Formula & Method & Remark & WF_eff [eV] \\
\hline
HfSiO$_{4}$–crystalline WC interface & ML-r2SCAN & a learned potential made the glass; this method failed a lab check & 4.52 \\
ZrO$_{2}$–largely disordered MgRu interface, with 7 O/nm² at the interface & ML-r2SCAN & a learned potential made the glass; this method failed a lab check & 3.80 \\
HfO$_{2}$–ZrCu interface & ML-r2SCAN & a learned potential made the glass; this method failed a lab check & 3.56 \\
HfSiO$_{4}$–largely disordered LuZr interface, with 7 O/nm² at the interface & ML-r2SCAN & a learned potential made the glass; this method failed a lab check & 3.62 \\
InCo3 on amorphous HfO2 & ML-r2SCAN & a learned potential made the glass; this method failed a lab check & 4.06 \\
Al$_{2}$O$_{3}$–crystalline Rh$_{3}$Nb interface & ML-r2SCAN & a learned potential made the glass; this method failed a lab check & 4.67 \\
ZrO$_{2}$–Os$_{3}$Ir interface, with 7 O/nm² at the interface & ML-r2SCAN & a learned potential made the glass; this method failed a lab check & 5.45 \\
Al3Re on amorphous Al2O3 with 4.5 O/nm² between them & ML-r2SCAN & a learned potential made the glass; this method failed a lab check & 3.75 \\
Al$_{2}$O$_{3}$–Ir$_{3}$Al interface & ML-r2SCAN & a learned potential made the glass; this method failed a lab check & 4.60 \\
HfO$_{2}$–largely disordered PtTl interface & ML-r2SCAN & a learned potential made the glass; this method failed a lab check & 4.41 \\
ZrO$_{2}$–crystalline Mo$_{3}$Zr interface, with 4.5 O/nm² at the interface & ML-r2SCAN & a learned potential made the glass; this method failed a lab check & 3.89 \\
ZrO$_{2}$–crystalline RuTa interface, with 4.5 O/nm² at the interface & ML-r2SCAN & a learned potential made the glass; this method failed a lab check & 4.20 \\
Tc3Ru on amorphous HfSiO4 with 4.5 O/nm² between them & ML-r2SCAN & a learned potential made the glass; this method failed a lab check & 4.95 \\
SiO$_{2}$–crystalline Nb$_{3}$Ru interface & ML-r2SCAN & a learned potential made the glass; this method failed a lab check & 4.06 \\
Al$_{2}$O$_{3}$–Ti$_{3}$Cd interface & ML-r2SCAN & a learned potential made the glass; this method failed a lab check & 3.73 \\
crystalline Zn3NiN4 on amorphous HfO2 & ML-r2SCAN & a learned potential made the glass; this method failed a lab check & 4.14 \\